Predictions of a model fitted to DFT.

formula, space group, method, "ωp,max [eV]"
Ba16 Ga10 Rh3 Sr2 Zn3, "R3m, rhombohedral", ML-DFT (r2SCAN), 1.39
Ca7Au3, Pbca, ML-DFT (r2SCAN), 2.41
Pd9Ga2Ge, P4/mmm, ML-DFT (r2SCAN), 3.98
Rb3SrMgCu2Ge6, P-3m1, ML-DFT (r2SCAN), 3.58
Fe9 Mn4 S2 Sc3 Si2, "P4̄2m, tetragonal", ML-DFT (r2SCAN), 2.35
Ir2 Pd9 Ta8 Y3, "Cmcm, orthorhombic", ML-DFT (r2SCAN), 3.59
Al2 In1 Zr2, "P4/mbm, tetragonal", ML-DFT (r2SCAN), 3.04
Rh4AgZn5, P4/mmm, ML-DFT (r2SCAN), 6.28